Rough figures, taken from calculations and perturbed at random

1. monoclinic ordered Hf0.5Zr0.5O2 in Pc, monoclinic, defect pair of a Mg-on-Hf substitution and a Sc-on-Hf substitution (Mg_Hf–Sc_Hf), modeled as an ordered alloy: approximate HSE06 (remark: the host may rearrange around Mg_Hf–Sc_Hf(0)) (-1/0) CTL above the VBM 0.51 eV
2. 4H-SiC, defect pair of a Cl-on-C substitution and a Si vacancy defect (Cl_C–v_Si): approximate HSE06 (0/+1) CTL above the VBM 1.02 eV